Machine-learning estimates, not calculations

tetragonal germanium dioxide, vacancy–La defect pair (VGe–LaGe) by surrogate HSE06 => E_bind for p-type limit, E_F = E_v (positive = bound) 2.98 eV
A-lanthanum oxide, Cl–F defect pair (Clᵢ–F_O) by ML-estimated HSE06 (remark: shallow levels aren't counted) => (2+/3+) defect level below the bottom of the conduction band 5.12 eV
zincblende zinc telluride, Fe–Ti defect pair (Feᵢ–Ti_Zn) by ML-predicted HSE06 => E_bind for (Ti_Zn–Feᵢ)⁰ formed from Ti_Zn⁰ + Feᵢ⁰ (positive = bound) 0.26 eV
monoclinic zirconia in P2₁/c, monoclinic, N–Li defect pair (NO–LiZr) by surrogate HSE06 => E_bind for neutral pair from neutral constituents (positive = bound) 4.24 eV
4H-silicon carbide in P6₃mc, hexagonal, Cl–Cl defect pair (Clᵢ–Cl_C) by ML-HSE06 => E_bind for neutral pair from neutral constituents (positive = bound) 2.6 eV
beta-Ga2O3 in C2/m, Fe on Ga's site next to interstitial Ni by ML-HSE06 => E_bind for (Fe_Ga–Niᵢ)²⁺ formed from Fe_Ga⁰ + Niᵢ²⁺ (positive = bound) 0.06 eV
sapphire (alumina), Na–Cl defect pair (NaAl–ClO) by surrogate HSE06 => E_bind for (Cl_O–Na_Al)⁺ formed from Cl_O⁺ + Na_Al⁰ (positive = bound) 1.4 eV
hafnium oxide in Pca2₁, orthorhombic, Li–Ta defect pair (Liᵢ–Ta_Hf) by ML-HSE06 (remark: shallow levels aren't counted) => (0/+) defect level above the top of the valence band 4.84 eV
wurtzite aluminum nitride, diffusion of interstitial Mo, neutral by surrogate HSE06 => migration barrier 2.47 eV
alpha-quartz SiO2 in P3221, Fe on Si's site next to Sn on Si's site by estimated HSE06 (remark: shallow levels aren't counted) => (−/0) defect level above the top of the valence band 2.37 eV
hexagonal gallium nitride, W–B defect pair (WGa–BGa) by ML-predicted HSE06 => E_bind for (B_Ga–W_Ga)²⁺ formed from B_Ga⁰ + W_Ga²⁺ (positive = bound) 0.28 eV
silicon-I, Si–C defect pair (Siᵢ–Cᵢ) by ML-estimated HSE06 => E_bind for neutral pair from neutral constituents (positive = bound) 3.27 eV
zincblende Si₀.₅Ge₀.₅, Sb–B defect pair (SbGe–BGe), alloy in an ordered configuration by ML-estimated HSE06 => E_bind for (B_Ge–Sb_Ge)⁰ formed from B_Ge⁻ + Sb_Ge⁺ (positive = bound) 0.32 eV
IGZO in P2/m, monoclinic, Sn–Lu defect pair (SnIn–LuZn), alloy in an ordered configuration by ML-HSE06 => E_bind for p-type limit, E_F = E_v (positive = bound) -0.26 eV
rhombohedral LaAlO3 in R-3c, Ba on La's site next to O on Al's site by ML-estimated HSE06 (remark: shallow levels aren't counted) => (4−/3−) defect level above the top of the valence band 4.34 eV
h-boron nitride, Zr–C defect pair (ZrB–CN) by surrogate HSE06 => E_bind for neutral pair from neutral constituents (positive = bound) 3.15 eV